Machine-learning estimates, not calculations

1. ScVO4(100) (I41/amd) on top of LaOF(101) (P4/nmm): surrogate r2SCAN+rVV10 work of separation 0.9 J/m²
2. ZrNi3(10-11) (P63/mmc) on top of Ag2ZnSiS4(010) (Pc): surrogate r2SCAN+rVV10 (remark: this method failed a lab check: work of separation) work of separation 2.2 J/m²